Estimates, from a fitted model

Columns: ML-estimated band-gap energy [electron volts]; ML-estimated Debye temperature [K]
Na2Ni0.3Cu0.7Si3O8 is 3.38, 465
Co0.98Zn0.02MnO3 is 1.45, 544
BaAu(BrO3)5 is 2.71, 199
Eu0.01Y0.99PO4 is 8.57, 557
ZnSe0.9O0.1 is 2.36, 277
Ba2NiAu2(SO)2 is 1.53, 191
HgH10N2Br4O (Pbam) is 2.93, 177
Fe0.999Se0.999B0.002 is 0.92, 202
InSb0.04As0.96 is 0.36, 244
Sr3Mn2O7 (Cmc2_1) is 1.33, 477
Cs0.69Rb0.31GaS2 is 3.72, 191
GdSi2As2 is 0.65, 324
TlAu4S3 is 1.48, 112
Cd3PS4Br is 2.74, 208
Al2.9Zn0.1GaGe0.5S7 is 3.06, 364
Br0.97I0.03 is 1.91, 115
ZnH8C2S4I2O2 is 3.45, 178
C0.99B0.01 is 5.06, 2090
Li5AlS4 is 4.50, 460
PrTiSbS6 is 1.15, 270
VZn2Bi0.6Y0.4O6 is 2.64, 369
Na2Er3Gd3ZrSe12 is 1.73, 209
AgBiS0.6Se0.4O is 1.19, 222
H2B2.4Al1.6Se7 is 3.02, 193
B0.5Al1.5O3 is 7.86, 812
K2ZnGeS4 is 3.44, 249
Tl2ZnGeSe3S is 1.73, 164
Sr3Ca15Cr2HgS22 is 2.48, 339
Cs1.84Rb0.16ZnGe3Se8 is 2.31, 161
Tb2MnFeSe6 is 0.56, 226
GaAs0.1Sb0.9 is 0.65, 276
BaCuInSe3 is 1.79, 202